Estimated by a model fitted to DFT

TiSi(110) (Pnma) covered by LiPd(10-10) (P-6m2) by ML-r²SCAN+rVV10 → work of separation W_sep 3.05 J m-2